Neural-network predictions for real and hypothetical materials

Calculations on Sr<sub>2</sub>NbN<sub>3</sub> (Cmc2<sub>1</sub>, orthorhombic) with ML-r²SCAN yield a low-frequency dielectric constant of 11.
With ML-r2SCAN and r2SCAN+rVV10, we obtain for Cu<sub>3</sub>TaTe<sub>2</sub>Se<sub>2</sub> (Cmm2, orthorhombic) a low-frequency dielectric constant of 8.
With ML-r2SCAN+U and HSE06, we obtain for Sr2MnV2O9 (P4122) a low-frequency dielectric constant of 15.
Calculations on Sn2O3 (R-3) with ML-r2SCAN and HSE06 yield a low-frequency dielectric constant of 9.
With ML-r2SCAN and HSE06, we obtain for TlCoCuSe<sub>4</sub>O<sub>12</sub> (P2<sub>1</sub>/c, monoclinic) a low-frequency dielectric constant of 8.
With ML-r²SCAN, we obtain for K<sub>2</sub>ThTi<sub>2</sub>O<sub>7</sub> (Cc, monoclinic) a low-frequency dielectric constant of 38.
With ML-r²SCAN, we obtain for RbTaB<sub>2</sub>O<sub>6</sub> (Cc, monoclinic) a low-frequency dielectric constant of 13.
With ML-r²SCAN, we obtain for BiSb<sub>7</sub>(PO<sub>4</sub>)<sub>8</sub> (Cm, monoclinic) a low-frequency dielectric constant of 19.
Calculations on Tm<sub>2</sub>MgTiO<sub>6</sub> (P2<sub>1</sub>/c, monoclinic) with ML-r2SCAN+rVV10 yield a low-frequency dielectric constant of 23.
With ML-r²SCAN, we obtain for BaSnSb<sub>2</sub>S<sub>6</sub> (P2<sub>1</sub>/c, monoclinic) a low-frequency dielectric constant of 27.
Calculations on Fr<sub>3</sub>Mn<sub>2</sub>In<sub>4</sub>SnO<sub>12</sub> (F-43m, cubic) with ML-r2SCAN+U, with HSE06's ε∞ yield a low-frequency dielectric constant of 12.
With ML-r2SCANh, we obtain for Ca<sub>4</sub>P<sub>2</sub>O<sub>9</sub> (I4<sub>1</sub>, tetragonal) a low-frequency dielectric constant of 11.
With ML-r²SCAN, we obtain for ZnGa<sub>3</sub>SiN<sub>5</sub> (P1, triclinic) a low-frequency dielectric constant of 10.
With ML-r2SCAN and r2SCAN+rVV10, we obtain for AsOF (Pnma, orthorhombic) a low-frequency dielectric constant of 7.
Calculations on Ca<sub>5</sub>FeTi<sub>6</sub>O<sub>18</sub> (P-1, triclinic) with ML-r2SCAN+U and HSE06 yield a low-frequency dielectric constant of 56.
Calculations on CaY6Si2S14 (P3) with ML-HSEsol yield a low-frequency dielectric constant of 16.
With ML-r2SCANh, we obtain for RhBO3 (Pnma) a low-frequency dielectric constant of 8.
Calculations on LaAlO<sub>2</sub>(CS<sub>2</sub>) (R3c, rhombohedral) with ML-r²SCAN yield a low-frequency dielectric constant of 12.
With ML-r²SCAN, we obtain for Lu<sub>2</sub>TiO<sub>5</sub> (Cmcm, orthorhombic) a low-frequency dielectric constant of 18.
With ML-r²SCAN, we obtain for Ge<sub>2</sub>SrO<sub>3</sub> (Immm, orthorhombic) a low-frequency dielectric constant of 22.
Calculations on hexagonal InCuAs2Se2S4 (P6_3) with ML-r2SCAN+rVV10 yield a low-frequency dielectric constant of 10.
Calculations on C<sub>10</sub>H<sub>11</sub>NO<sub>4</sub> (P-1, triclinic) with ML-r²SCAN yield a low-frequency dielectric constant of 4.2.
Calculations on MnNb3V4O13 (Pmm2) with ML-r2SCAN+U and HSE06 yield a low-frequency dielectric constant of 24.
Calculations on P<sub>2</sub>PdRhO<sub>8</sub> (Pbcm, orthorhombic) with ML-r²SCAN yield a low-frequency dielectric constant of 10.
With ML-r²SCAN, we obtain for Na<sub>3</sub>Sr<sub>2</sub>Yb<sub>3</sub>H<sub>18</sub>Ir<sub>3</sub>Pt<sub>2</sub> (P4<sub>1</sub>, tetragonal) a low-frequency dielectric constant of 17.
Calculations on Ga<sub>2</sub>HgCsSe<sub>3</sub>S (Cm, monoclinic) with ML-r²SCAN yield a low-frequency dielectric constant of 11.
Calculations on CaBa2F6 (Immm) with ML-r2SCAN and r2SCAN+rVV10 yield a low-frequency dielectric constant of 8.
With ML-r2SCAN+U and HSE06, we obtain for ordered Mg<sub>0.5</sub>Zn<sub>0.5</sub>ZrNiO<sub>4</sub> (P1, triclinic) a low-frequency dielectric constant of 14.
With ML-r²SCAN, we obtain for BaTi<sub>4</sub>(AsO<sub>4</sub>)<sub>6</sub> (R-3, rhombohedral) a low-frequency dielectric constant of 17.
Calculations on Sr<sub>3</sub>B<sub>3</sub>Ge<sub>2</sub>SbO<sub>14</sub> (P321, trigonal) with ML-r²SCAN yield a low-frequency dielectric constant of 10.
With ML-r²SCAN, we obtain for LaAl<sub>3</sub>(BO<sub>3</sub>)<sub>4</sub> (R32, rhombohedral) a low-frequency dielectric constant of 11.
Calculations on Ga<sub>2</sub>GeTe (I-42d, tetragonal) with ML-r2SCAN and r2SCAN+rVV10 yield a low-frequency dielectric constant of 16.